Estimates for ideal, clean interfaces

Q: What does estimated r2SCAN+rVV10 give for Ta2O5 (100)/Sb2Te2Se (0001)?
A: The W_sep is 0.3 J m-2.

Q: What does estimated r2SCAN+rVV10 give for Sc (0001)/V2C (110) (remark: this method has passed no lab check, and failed one on pairs that react)?
A: The W_sep is 3.61 J m-2.

Task: estimate the estimated r2SCAN+rVV10 result for KO (110)/SnS2 (0001).
Answer: W_sep 0.53 J m-2

Task: estimate the estimated r2SCAN+rVV10 result for MoP (10-10)/HgF2 (110) (remark: this method failed a lab check: work of separation).
Answer: W_sep 1.35 J m-2